* Ba2Si5N8 in Pmn21, C on N's site: ML-HSE06 hybrid DFT (remark: further charges may be stable) E(1-/0) - E_VBM 1.42 eV
* silicon triboride (SiB3) in #74, Al_{Si} defect: ML-HSE06 hybrid DFT (remark: further charges may be stable) E(1-/0) - E_VBM 1.06 eV
* aluminum nitride (AlN) in #186, C_{N} defect: ML-r²SCAN+rVV10 with HSE06 band edges (remark: further charges may be stable) E(1-/0) - E_VBM 1.84 eV
* lithium orthoniobate (Li3NbO4) in #215, Nb_{Li} defect: ML-HSE06 hybrid DFT (remark: further charges may be stable) E(1-/0) - E_VBM 5.35 eV
* KErO2 in #166, N_{O} defect: ML-r²SCAN with HSE06 band edges (remark: further charges may be stable; 4f levels left out) E(1-/0) - E_VBM 2.52 eV
* Y2BiAlO6 in #14, Y_{Al} defect: ML-r²SCAN with HSE06 band edges (remark: further charges may be stable) E(1-/0) - E_VBM 3.60 eV
* AlSc2N3 in P-3m1, C on N's site: ML-HSE06 hybrid DFT (remark: further charges may be stable) E(1-/0) - E_VBM 0.42 eV
* C12H10N6 in #5, N_{i} defect: ML-r²SCAN with HSE06 band edges (remark: further charges may be stable) E(1-/0) - E_VBM 2.46 eV
* Ag2MgF4 in #36, V_{F} defect: ML-r²SCAN with HSE06 band edges (remark: further charges may be stable) E(1-/0) - E_VBM 2.82 eV
* Cd2Si2AsP3 in #5, Nb_{Si} defect: ML-HSE06 hybrid DFT (remark: further charges may be stable) E(1-/0) - E_VBM 1.54 eV
* lithium hexathiohypodiphosphate (Li4P2S6) in #164, N_{S} defect: ML-DD-RSH-CAM (remark: further charges may be stable) E(1-/0) - E_VBM 1.06 eV
* YAl2GaS4 in I-42m, In on Al's site: ML-r²SCAN with HSE06 band edges (remark: further charges may be stable) E(1-/0) - E_VBM 0.66 eV
* Sr2ZnF6 in #14, Sr_{F} defect: ML-r²SCAN+rVV10 with HSE06 band edges (remark: further charges may be stable) E(1-/0) - E_VBM 6.37 eV
* SrZn3S4 in #215, Zn_{i} defect: ML-r²SCAN with HSE06 band edges (remark: further charges may be stable) E(1-/0) - E_VBM 2.93 eV
* Ge7Si9 in #6, Sb_{Ge} defect: ML-DD-RSH-CAM (remark: further charges may be stable) E(1-/0) - E_VBM 1.20 eV
* Ni3Sn2Si3P6 in #217, V_{Ni} defect: ML-r²SCAN with HSE06 band edges (remark: further charges may be stable) E(1-/0) - E_VBM 0.05 eV
* Ba2Ti3S8 in #12, Ir_{Ti} defect: ML-r²SCAN with HSE06 band edges (remark: further charges may be stable) E(1-/0) - E_VBM 0.91 eV
* In2Te2S in #160, V_{Te} defect: ML-HSE06 hybrid DFT (remark: further charges may be stable) E(1-/0) - E_VBM 1.17 eV
* Cu2MgSnTe4 in #121, Mn_{Te} defect: ML-HSE06 hybrid DFT (remark: further charges may be stable) E(1-/0) - E_VBM 0.64 eV
* Li8N2S in #109, S_{i} defect: ML-HSE06 hybrid DFT (remark: further charges may be stable) E(1-/0) - E_VBM 1.87 eV
* Ca8LuSc7O20 in #1, Ca_{Sc} defect: ML-HSE06 hybrid DFT (remark: further charges may be stable) E(1-/0) - E_VBM 0.56 eV
* YZnAsO in P4/nmm, Li on Zn's site: ML-DD-RSH-CAM (remark: further charges may be stable) E(1-/0) - E_VBM 0.00 eV
* strontium phosphate (Sr3(PO4)2) in #166, Li_{Sr} defect: ML-r²SCAN with HSE06 band edges (remark: further charges may be stable) E(1-/0) - E_VBM 1.33 eV
* BaMg2Si2O7 in Pmn21, Sr on Ba's site: ML-DD-RSH-CAM (remark: further charges may be stable) E(1-/0) - E_VBM 7.94 eV